Estimates from a network trained on simulations for possibly hypothetical materials

Within ML-r2SCAN, Sm2Mg3CdSb2Te4S6(011) [C222] is found to have a γ_surf of 0.37 J/m². FrU(PO4)2 [P-3m1] was studied in ML-PBEsol+U, where its low-frequency dielectric constant equals 8.5. Fr3K4Si4AgF24 [P21/c] was studied in ML-r2SCAN, where its effective mass of electrons equals 0.60 m0. Within an ML model of a dielectric-dependent hybrid + spin-orbit coupling, β-Al0.75Ga1.25O3/β-AlIn0.5Ga0.5O3 on β-Al0.25In0.25Ga1.5O3(001) (remark: this method failed a lab check) is found to have a conduction band offset of β-AlIn0.5Ga0.5O3 with respect to β-Al0.75Ga1.25O3 of -0.39 eV. Within ML-HSE06, interstitial Be in Be5Te3S2 [I-4m2] (remark: further charges may be stable) is found to have an E(+1/0) - E_VBM of 2.05 eV. Within ML-r2SCAN, largely disordered Tl3Ni/amorphous Al2O3 (remark: a learned potential made the glass; this method failed a lab check) is found to have an EWF of 3.79 eV. Within ML-B3LYP, Cd4TeSe3 [P-43m] is found to have a low-frequency dielectric constant of 9.9. Within ML-r2SCAN, the (011) surface of BaSeO4 [P2] (from the bulk band edges) is found to have an ionization potential (IP) of 6.76 eV. the Co2Si-structured Ni2Si(210)–Ga(010) interface was studied in ML-r2SCAN+rVV10 (remark: this method failed a lab check), where its interface separation energy equals 2.62 J/m². Ba6U2Ni3WO18(1-10) [P-1] (from the bulk band edges) was studied in ML-HSE06, where its ionization potential (IP) equals 5.36 eV. LaP3O9(511) [Cc] was studied in ML-r2SCAN, where its ionization potential (IP) equals 7.26 eV. Within ML-r2SCAN, NbCrN on SiGe(001) is found to have an interfacial energy σ of 0.66 J/m². Migration of the O vacancy in NaBa3TaO6 [R-3c] (ion charge: -2, path: the easiest) was studied in ML-r2SCAN on a learned potential's paths, where its migration barrier E_m equals 0.72 eV. Within ML-r2SCAN, a-SiO2/a-HfO2 (oxide layer: 75% Sc + 25% Hg) (remark: a learned potential made the glass; this method failed a lab check; the HfO2 is largely crystalline) is found to have a threshold voltage shift ΔV_th of -0.488 V. silicon calcium oxynitride glass (Si0.66Ca0.34O0.973N0.458) was studied in ML-r2SCAN+rVV10 (remark: a learned potential made the glass), where its ρ equals 2.81 g/cc. Within ML-r2SCAN, Si and Pu on each other's sites in ErPuTiSi2 [Cmcm] (charge: 0) is found to have an energy required to interchange two atoms on nearby lattice sites of 3.70 eV.